Predictions of a model fitted to DFT (not simulated directly):

[ML-r2SCAN+rVV10] K6TaVBr8Cl8 (#5): electron effective mass = 2.76 m_e
[an ML model of a learned potential] Si–Sc–Mg–O glass (27.5 at.% Si, 4.2 at.% Sc, 3.5 at.% Mg and 64.8 at.% O): density = 2.38 g/cm³
[ML-r2SCAN+U] MnFe3In4O12 (P63/mmc) (remark: without LO-TO splitting): highest zone-center phonon = 705 cm-1
[ML-HSE06 + SOC] GaAs1−xSbx (x = 0.375)/InP interface, pseudomorphic on GaP(001) (remark: this method failed a lab check): electron barrier from the first layer into the second = -0.26 eV
[ML-r2SCAN+rVV10] film of cubic GaAs(100) on t-HfO2(100) (remark: this method failed a lab check): work of separation = 1.06 J/m²
[ML-r2SCAN+rVV10] Pm-3m TiRu(100) on Pna21 ZnGeN2(010) (remark: this method failed a lab check): work of separation = 3.58 J/m²
[ML-r2SCAN] InTa(AsO4)2(WO4) (Cc): hole mass = 6.3 m_e
[an ML model of the study of adsorption in HSE06 (starting from r2SCAN's structures)] Cd2GeP4 (#62), (1 0 1) face: adsorption energy of C by HSE06 = 3.99 eV